Estimated by a model fitted to DFT

{"compound": "tantalum(V) nitride (110) (Cmcm) on top of calcium metaantimonate (10-12) (P-31m)", "method": "estimated r2SCAN+rVV10", "work of separation [J/m²]": 1.4}
{"compound": "Fm-3m ZrC(100) on Fm-3m Rb2TeCl6(100)", "method": "estimated r2SCAN+rVV10", "remark": "this method failed a lab check: work of separation", "work of separation [J/m²]": 0.3}
{"compound": "Fm-3m Yb(111) on P63/mmc MoSe2(0001)", "method": "estimated r2SCAN+rVV10", "remark": "this method failed a lab check: work of separation", "work of separation [J/m²]": 1.2}
{"compound": "molybdenum dioxide (−101) (tugarinovite structure) with a Pt3Sn(111) overlayer", "method": "estimated r2SCAN+rVV10", "remark": "this method has passed no lab check, and failed one on pairs that react", "work of separation [J/m²]": 1.2}
{"compound": "yttrium monosilicide (001) (Cmcm) on top of YRh2(100) (Fd-3m)", "method": "estimated r2SCAN+rVV10", "work of separation [J/m²]": 3}
{"compound": "silicon carbide (110) (F-43m) on top of Sr4P2O(101) (I4/mmm)", "method": "estimated r2SCAN+rVV10", "work of separation [J/m²]": 1.2}
{"compound": "I4/mmm Rb2HgO2(001) on R-3m Ca2AsI(10-14)", "method": "estimated r2SCAN+rVV10", "work of separation [J/m²]": 0.2}
{"compound": "Im-3m Nb(100) on P213 CoSi(100)", "method": "estimated r2SCAN+rVV10", "work of separation [J/m²]": 4}
{"compound": "Zr5Ge3(0001) (P63/mcm) on top of NbAu2(10-10) (P6/mmm)", "method": "estimated r2SCAN+rVV10", "work of separation [J/m²]": 4}
{"compound": "Pnma TiSi(001) on Pmmn RuB2(100)", "method": "estimated r2SCAN+rVV10", "work of separation [J/m²]": 3.1}
{"compound": "ScNiBi(110) (F-43m) on top of Rb2P3(111) (Fmmm)", "method": "estimated r2SCAN+rVV10", "work of separation [J/m²]": 1.1}
{"compound": "Fm-3m Co2FeAl(110) on I-42m Ag2ZnSnS4(001)", "method": "estimated r2SCAN+rVV10", "remark": "this method failed a lab check: work of separation", "work of separation [J/m²]": 1}
{"compound": "BaZrN2(001) (P4/nmm) on top of SrBi2O4(100) (C2/m)", "method": "estimated r2SCAN+rVV10", "work of separation [J/m²]": 0.4}
{"compound": "C2/m Ca3V2O8(100) on Fm-3m LiF(100)", "method": "estimated r2SCAN+rVV10", "work of separation [J/m²]": 0.5}
{"compound": "palladium(110) (Fm-3m) on top of Cu15Si4(110) (I-43d)", "method": "estimated r2SCAN+rVV10", "work of separation [J/m²]": 4.1}
{"compound": "gadolinium aluminate (100) (Pnma) on top of cadmium cyanamide (01-12) (R-3m)", "method": "estimated r2SCAN+rVV10", "work of separation [J/m²]": 1.2}
{"compound": "ruthenium aluminide (110) (Pm-3m) on top of lead metaantimonate (10-11) (P-31m)", "method": "estimated r2SCAN+rVV10", "remark": "this method failed a lab check: work of separation", "work of separation [J/m²]": 2.2}
{"compound": "ruthenium aluminide (100) (Pm-3m) on top of strontium pyroniobate (010) (Cmc21)", "method": "estimated r2SCAN+rVV10", "remark": "this method failed a lab check: work of separation", "work of separation [J/m²]": 1.8}
{"compound": "Fm-3m Cu(100) on Fm-3m ZrO2(111)", "method": "estimated r2SCAN+rVV10", "remark": "this method failed a lab check: work of separation", "work of separation [J/m²]": 1}
{"compound": "BaAg2(011) (Imma) on top of scandium trialuminide (110) (Pm-3m)", "method": "estimated r2SCAN+rVV10", "work of separation [J/m²]": 1.4}
{"compound": "ErMg(111) (Pm-3m) on top of cobalt distannide (100) (I4/mcm)", "method": "estimated r2SCAN+rVV10", "work of separation [J/m²]": 2.7}
{"compound": "Nb4O5(201) (P42/nmc) on top of bismuth oxytelluride (112) (I4/mmm)", "method": "estimated r2SCAN+rVV10", "remark": "this method failed a lab check: work of separation", "work of separation [J/m²]": 1.1}
{"compound": "scandium monosilicide (010) (Cmcm) on top of alumina(0001) (R-3c)", "method": "estimated r2SCAN+rVV10", "remark": "this method failed a lab check: work of separation", "work of separation [J/m²]": 1.9}
{"compound": "Fm-3m ThP(100) on P-3m1 Ba3MgNb2O9(10-12)", "method": "estimated r2SCAN+rVV10", "remark": "this method failed a lab check: work of separation", "work of separation [J/m²]": 1.3}